# Values estimated by a neural network for known or invented materials (not calculations)

Compound & Symmetry & Functional & Result \\
\hline
HoLu$_6$S$_8$ & Fm$\bar{3}$m & ML-r2SCAN, quasi-harmonic to first order & r²SCAN orientation-averaged coefficient of linear thermal expansion at 300 K 10.5 ppm/K \\
Ca21In35SiW9 & Cmcm & ML-r2SCAN, quasi-harmonic to first order & r²SCAN orientation-averaged coefficient of linear thermal expansion at 300 K 14.2 ppm/K \\
Ga$_2$Ni & Fm$\bar{3}$m & ML-r2SCAN, quasi-harmonic to first order & r²SCAN orientation-averaged coefficient of linear thermal expansion at 300 K 14.2 ppm/K \\
Cu$_2$Ni$_7$O$_{12}$ & C2/m & ML-r2SCAN, quasi-harmonic to first order & r²SCAN orientation-averaged coefficient of linear thermal expansion at 300 K 7.3 ppm/K \\
Pd2Pt & I4/m & ML-r2SCAN, quasi-harmonic to first order & r²SCAN orientation-averaged coefficient of linear thermal expansion at 300 K 11.0 ppm/K \\
Co$_{10}$Ge$_3$Hf$_6$Si$_{15}$ & Cmc2$_1$ & ML-r2SCAN, quasi-harmonic to first order & r²SCAN orientation-averaged coefficient of linear thermal expansion at 300 K 8.4 ppm/K \\
AsCLa$_3$ & Cmcm & ML-r2SCAN, quasi-harmonic to first order & r²SCAN orientation-averaged coefficient of linear thermal expansion at 300 K 10.3 ppm/K \\
Al$_4$As$_4$HgS & R3m & ML-r2SCAN & α$_V$/3 at 300 K 5.1 ppm/K \\
GaNi$_{24}$Sc$_8$Si$_3$ & I4 & ML-r2SCAN & α$_V$/3 at 300 K 10.8 ppm/K \\
As$_3$Mg$_2$Mo$_2$ & C2/m & ML-r2SCAN, quasi-harmonic to first order & r²SCAN orientation-averaged coefficient of linear thermal expansion at 300 K 11.1 ppm/K \\
CrSc$_4$ & Pnnm & ML-r2SCAN & α$_V$/3 at 300 K 11.1 ppm/K \\
N$_5$Ta$_4$ & I4/m & ML-r2SCAN, quasi-harmonic to first order & r²SCAN orientation-averaged coefficient of linear thermal expansion at 300 K 5.7 ppm/K \\
InNi$_2$Pa$_2$ & P4/mbm & ML-r2SCAN, quasi-harmonic to first order & r²SCAN orientation-averaged coefficient of linear thermal expansion at 300 K 10.3 ppm/K \\
Ga$_4$Ni$_3$ & Ia$\bar{3}$d & ML-r2SCAN, quasi-harmonic to first order & r²SCAN orientation-averaged coefficient of linear thermal expansion at 300 K 13.3 ppm/K \\
Nb$_2$PSb$_3$Ti$_{12}$ & P$\bar{4}$ & ML-r2SCAN, quasi-harmonic to first order & r²SCAN orientation-averaged coefficient of linear thermal expansion at 300 K 8.8 ppm/K \\
calciotantite (CaO$_{11}$Ta$_4$) & - & ML-r2SCAN & α$_V$/3 at 300 K 5.0 ppm/K \\